ML estimates for known or invented materials:

ML-r²SCAN+rVV10 run on Ba2Pd4InBi3 [P-4m2] finished: estimated band gap = 0.00 eV
ML-r²SCAN run on Na16Sn14Bi3Te12P11 [P21/c] finished: electron effective mass = 0.36 mₑ
ML-r²SCAN+rVV10 run on Zr3AlO [P2/m] finished: shear modulus of elasticity = 72 GPa
ML-r²SCAN+rVV10 with HSE06 band edges run on gallium antimonide (110) (F-43m)/lithium cobalt oxide (10-14) (R-3m) finished: VBM of the film relative to the substrate = 2.03 eV
ML-r²SCAN run on Ag [I4/mmm], Ni as a dilute alloying solute finished: enthalpy of dissolution of the solute from its elemental form = 0.91 eV
ML-HSE06 + spin-orbit coupling run on MgSe0.8125S0.1875/Hg0.4375Cd0.5625S0.6875Te0.3125 heterostructure, coherently strained to (001)-oriented ZnTe (remark: this method failed a lab check) finished: CBM of the second layer relative to the first layer = -1.57 eV
ML-r²SCAN run on Sc8Zn3GaNi2 [Pmmm] finished: formation enthalpy = -0.39 eV atom⁻¹
ML-r²SCAN+rVV10 run on bilayer HI (remark: this method failed a lab check) finished: W_sep = 0.180 J/m²
ML-r²SCAN with HSE06's shift run on amorphous Sr66Hf23Si11 oxynitride with 50% N (remark: a learned potential made the glass; this method failed a lab check) finished: estimated Tauc bandgap Eg = 2.96 eV
ML-r²SCAN run on glassy Si0.8Sr0.14Ta0.06O1.89 (remark: a learned potential made the glass) finished: ΔE_form = -2.98 eV atom⁻¹
ML-r²SCAN run on BaTi2Se5(0001) slab [P-3m1] finished: vacuum work function = 3.08 eV
ML-GGA-PBEsol run on Ti4SiB4N [P63/mmc] finished: ρ(300 K) = 37.7 μΩ·cm
ML-r²SCAN+rVV10 with HSE06 band edges run on Al3InHg4As4S4 [P21], Cu_i, optimal growth conditions for forming the defect (remark: further charges may be stable) finished: midgap formation energy = 0.57 eV
ML-r²SCAN run on CdGaAsCl2 [Fddd] finished: shear modulus of elasticity = 12.6 GPa
an ML model of a dielectric-dependent hybrid + spin-orbit coupling run on Ba0.5Pb0.5Hf0.25Ti0.75O3/potassium tantalate heterostructure, coherently strained to (001)-oriented PrScO3 (remark: this method failed a lab check) finished: CBM of the second layer relative to the first layer = 0.26 eV
ML-r²SCAN run on a-HfO2 with a Fe3Au metal gate (remark: a learned potential made the glass) finished: work of separation W_sep without relaxation = 1.19 J/m²